To the reader: each result here is what a machine-learned model estimates the named functional would give, not a calculation or measurement. Some random noise has been added.

The predicted binding energy Eb for neutral defects (positive means attraction) for tantalum in an interstitial position complexed with titanium in an interstitial position in A-lanthanum(III) oxide, using surrogate hybrid DFT (HSE06), is 0.1 eV.
The surrogate hybrid DFT (HSE06) functional places the interstitial trapping energy (energy before capture minus energy after, neutral charge states throughout) for the vacancy-dopant cluster Sn4V in Ge with Zn at an interstitial site attached at 2.3 eV.
Note on a ruthenium–calcium defect pair (Ru_i–Ca_Ge) in zinc blende SiGe (ordered alloy structure): binding energy (positive if they attract) (between neutral defects) with surrogate hybrid DFT (HSE06) is 2.85 eV.
If surrogate hybrid DFT (HSE06) is used for a single SbSe3V defect in Ge (remark: all defects neutral), the resulting total binding energy is 8.0 eV.
The surrogate hybrid DFT (HSE06) prediction for the neutral-pair binding energy (positive when the pair is more stable than its separate neutral parts) of the nearest-neighbour pair of H substituting for Se and an added W atom on top of the layer in WSe2 monolayer is about 2.01 eV.
If surrogate hybrid DFT (HSE06) is used for Si on the Zn site next to an interstitial N atom in cubic ZnSe, the resulting binding energy (positive if they attract) (between neutral defects) is 3.48 eV.
Our surrogate r²SCAN+rVV10 estimate of the interfacial work of separation for a film of Co(0001) on MgGa2O4(001) with Mg at 1/4 monolayer coverage at the interface (remark: this method failed a lab check: a work of adhesion's change between two substrates) is 1.6 J m⁻².
We report the surrogate DFT (r2SCAN) interface segregation energy (lowest-energy interface site minus semiconductor bulk site) for a single Pd interstitial where a-La2O3 meets Ge(001) (remark: an idealized interface; a learned potential made the glass) as -0.76 eV.
Next is a N_i-Br_Te pair in cubic cadmium telluride, where surrogate hybrid DFT (HSE06) puts the association energy for neutral defects (positive = bound) at 1.4 eV.
[surrogate r²SCAN+rVV10] The relaxed film-substrate work of separation for Cd(0001)/NiGe(111) with 1.2e15 S atoms per square centimetre between film and substrate (remark: this method has passed no lab check, and failed one on pairs that react) is about 0.85 J m⁻².
The surrogate DFT (r2SCAN) prediction for the best-site segregation energy of As substituting for Ge at the interface between Sb (arsenic type) and Ge(110) (remark: an idealized interface) is -0.62 eV.
The surrogate DFT (r2SCAN) data give the relaxed work of separation (impurity left on the energetically preferred surface) for TaSi2(10-11) covered first with a sheet density of 4.5e14 O atoms per cm² and then with Sn(100) (remark: not checked against measurements) as 0.8 J m⁻².
For reference, the surrogate DFT (r2SCAN) relaxed separation work (lower of the values for leaving the impurity on the film or on the substrate) for Os(0001) bonded to Nb2O5(111) with 9.9 atoms of C per square nanometre in between (remark: not checked against measurements) is 1.3 J m⁻².
Turning to the (C_i + B_i) complex in zinc-blende GeSi (ordered alloy), the surrogate hybrid DFT (HSE06) pairing energy (neutral pair from neutral constituents, positive means attraction) amounts to 2.85 eV.
